Surrogate-model predictions

Formula & Theory & Remark & Interface separation energy [J/m2] \\
\hline
C11b TaNi2(001)/tetragonal Bi2O2Te(101) & ML-estimated r2SCAN+rVV10 & this method failed a lab check: work of separation & 1.91 \\
face-centered cubic Rh(110)/tetragonal Rb2CaH4(001) & ML-estimated r2SCAN+rVV10 & this method failed a lab check: work of separation & 1.07 \\